Surrogate-model predictions

C2/m Nb6C5(11-1) on Cmcm SrSn(010)
functional: surrogate r²SCAN+rVV10
work of separation: 1.96 J/m^2

hexagonal Os(0001)/cubic InSb(110) stack
functional: surrogate r²SCAN+rVV10
remark: this method failed a lab check: work of separation
work of separation: 1.96 J/m^2

tetragonal Ca4Bi2O(001)/cubic BeSe(110) stack
functional: surrogate r²SCAN+rVV10
work of separation: 0.34 J/m^2

cubic NbRh3(100)/cubic ScNi2(110) stack
functional: surrogate r²SCAN+rVV10
work of separation: 4.48 J/m^2